Estimated by a model fitted to DFT

{"compound": "tetragonal Nb5Si3(100)/orthorhombic TiSi(210)", "method": "estimated r2SCAN+rVV10", "work of separation [J/m²]": 3.57}
{"compound": "tetragonal SrZnF4(001)/tetragonal Cu2ZnGeS4(001)", "method": "estimated r2SCAN+rVV10", "work of separation [J/m²]": 0.58}
{"compound": "orthorhombic Pt2Ge3(001)/cubic Mo(110)", "method": "estimated r2SCAN+rVV10", "work of separation [J/m²]": 3.66}
{"compound": "Im-3m Fe(100) on Fm-3m Ac(100)", "method": "estimated r2SCAN+rVV10", "work of separation [J/m²]": 2.55}
{"compound": "trigonal TiTe2(0001)/tetragonal HfH2(112)", "method": "estimated r2SCAN+rVV10", "work of separation [J/m²]": 1.4}
{"compound": "Cmcm LaRh(010) on Fd-3m Fe3O4(100)", "method": "estimated r2SCAN+rVV10", "work of separation [J/m²]": 2.12}
{"compound": "P63/mmc MgMoN2(0001) on I41/a CaMoO4(112)", "method": "estimated r2SCAN+rVV10", "work of separation [J/m²]": 1.5}
{"compound": "tetragonal BaNb7O9(001)/cubic Au(100)", "method": "estimated r2SCAN+rVV10", "work of separation [J/m²]": 1.49}
{"compound": "cubic K(110)/InSe(0001) [P63/mmc]", "method": "estimated r2SCAN+rVV10", "remark": "this method failed a lab check: work of separation", "work of separation [J/m²]": 0.65}
{"compound": "cubic Ta(111)/hexagonal Sc5Si3(0001)", "method": "estimated r2SCAN+rVV10", "work of separation [J/m²]": 4.09}
{"compound": "NbN(110) with a CuZn(110) overlayer", "method": "estimated r2SCAN+rVV10", "remark": "this method has passed no lab check, and failed one on pairs that react", "work of separation [J/m²]": 2.7}
{"compound": "P63/mmc Ta2GaC(0001) on Imma BaAg2(011)", "method": "estimated r2SCAN+rVV10", "work of separation [J/m²]": 2.14}
{"compound": "hexagonal NbGe2(10-10)/trigonal SnSe2(0001)", "method": "estimated r2SCAN+rVV10", "remark": "this method failed a lab check: work of separation", "work of separation [J/m²]": 1.4}
{"compound": "tetragonal TiAl3(101)/orthorhombic K2Se3(110)", "method": "estimated r2SCAN+rVV10", "remark": "this method failed a lab check: work of separation", "work of separation [J/m²]": 1.81}
{"compound": "orthorhombic ZrGe2(010)/cubic RuAl(110)", "method": "estimated r2SCAN+rVV10", "work of separation [J/m²]": 3.72}
{"compound": "Fm-3m NbN(100) on F-43m BeS(100)", "method": "estimated r2SCAN+rVV10", "remark": "this method failed a lab check: work of separation", "work of separation [J/m²]": 1.54}